Learned estimates of DFT results (not calculations).

At the ML-HSE06 level, Ba7Th2SiTc2O17 [P4/mbm] shows an estimated E_g of 2.87 eV.
According to ML-HSE06, As₂Ca₄Cd₂Se₃ [P-3m1] has an estimated E_g of 1.64 eV.
According to ML-HSE06, Ag₃Na₃O₁₂Ti₂Zn₄ [P1] has an estimated E_g of 1.57 eV.
According to ML-HSE06, Ni2Bi3 [P63/mmc] has an estimated E_g of 0.00 eV.
According to ML-HSE06, ClH₄NaO₄Si [Pna2₁] has an estimated E_g of 6.93 eV.
According to ML-HSE06, K₃NpSb₂Te₆ [C2/m] has an estimated E_g of 1.71 eV.
At the ML-HSE06 level, TbAsS [Pnma] (remark: 4f levels left out) shows an estimated E_g of 0.08 eV.
According to ML-HSE06, (Si6H4O2)(Si6I2Br4) [P-1] has an estimated E_g of 2.23 eV.